Estimates, from a fitted model

# ML-estimated E_g [eV]
Ge₃P₂: 0.9
SiH₆BF₄N₃: 7.2
SrAsP₂: 1.0
RbB₃P₂Se₁₀: 2.5
Tl2SeI6: 1.2
Al₀.₅₄Ga₀.₄₆P: 2.4
Ag₆Ge₃Te₂Se₃O₁₀: 2.0
BiFeVO₅: 1.6
Hg2.94Pb0.06AsSe4Cl: 2.1
K₁.₂₅Sb₂.₉Bi₄.₃₅Pb₃.₅Se₁₅: 0.56
Sn₀.₈Co₀.₂O₂: 3.0
Tl₀.₉₅In₀.₀₅Br₃: 2.1
Al₁.₈₄Ga₀.₁₆O₃: 8.1
RbSbP2Se5.8S0.2: 2.1
TbLiSe₄: 1.5
Zn₀.₁Cu₁.₉O: 2.4